Machine-learning estimates for possibly hypothetical materials (not simulated directly)

Cs1 K1 P2 Zn2 (space group P-3m1)
functional: ML-r²SCAN
hole density-of-states effective mass: 1.3 m₀

Hf3 N8 Nb3 Ti2 (space group Cmme)
functional: ML-r²SCAN
modulus of elasticity: 426 GPa

sulfur monoxide (space group Pmn2_1)
functional: ML-r2SCAN+rVV10
bandgap pressure coefficient αP: -156 meV/GPa

Ga4 K1 Li2 (space group C2/c)
functional: ML-r²SCAN
electronic density of states at the Fermi level N(EF): 0.17 per eV per atom

Cs2 Se3 Sn1 (space group C2/m)
functional: ML-r2SCAN+rVV10
vibrational free energy at 1000 K: -572 meV per atom

Ca1 H6 La1 Rb1 (space group P3)
functional: ML-HSE06
estimated band gap with SOC: 4.0 eV

Ba1 Mo1 Se3 (space group P6_3/mmc), neutral Vac_Se defect, Se-rich limit
functional: ML-r2SCAN+rVV10
unrelaxed defect formation energy: 2.8 eV

Mo1 O12 P3 Sc1 (space group R-3), neutral Vac_Mo defect, Mo-rich limit
functional: ML-r²SCAN
ΔM_net: 1.4 μB

Pa2O2Se2Po (space group R-3m)
functional: ML-r2SCAN with spin–orbit coupling
Eg (r2SCAN+SOC): 0.1 eV

C1 La1 Rh2 (space group Pbam)
functional: ML-r²SCAN
plasma frequency along the direction where it is lowest: 2.4 eV

Cl28 Cu6 Li3 Rb7 Sr6 (space group I-4)
functional: ML-r2SCAN+rVV10
electron DOS effective mass: 0.4 m₀

Sr5CuSnBiPt (space group Fmm2)
functional: ML-r²SCAN
Im ε_inter at ħω = 5 eV: 5.4

Ga3 Lu1 S8 (space group R-3m)
functional: ML-r2SCAN+rVV10
D(EF) with spin-orbit interaction: 0.26 per eV per atom

Bi1 Ca1 Cl6 K1 (space group P4_2nm)
functional: ML-r²SCAN
bulk modulus of elasticity: 22 GPa

Ni1 Rh1 Sr6 (space group C2/m)
functional: ML-r2SCAN+rVV10
C44: 12 GPa

melt-quenched amorphous Zr0.38Hf0.38Al0.24Ox
functional: ML-r2SCAN+rVV10
remark: a learned potential made the glass
average cation CN: 6.0

AgPrGeTe4 (space group I-4), at 300 K
functional: ML-r2SCAN+rVV10
median phonon lifetime (heat-carrying modes): 15 ps

Er2 Hg3 Mn2 Rh5 (space group P4/mmm)
functional: ML-r²SCAN
remark: 4f moments left out
maximum local magnetic moment: 4 μB

O15 Sb4 Sr5(0001) slab (space group P-3c1)
functional: ML-r²SCAN
estimated band gap energy at the crystal face: 2.3 eV

Mn5 Mo2 O12 (space group Pmn2_1)
functional: ML-r2SCAN+U
average sound velocity: 3.5 km s⁻¹

Cd1 Sb4 Si2 Zn1 (space group I-4)
functional: ML-r²SCAN
largest longitudinal piezoelectric voltage constant: 7 mV m/N

BeZnSeO (space group Cmc21)
functional: ML-r2SCAN+rVV10 and r2SCAN
max. polar LO freq.: 861 cm^-1

Ca3 O13 V4 (space group C2/c)
functional: ML-r²SCAN
energy difference between the first and second conduction bands: 0.0 eV

B2 Hf1 Sc1 (space group Amm2)
functional: ML-r²SCAN
T_vis of a 10 nm film: 36 %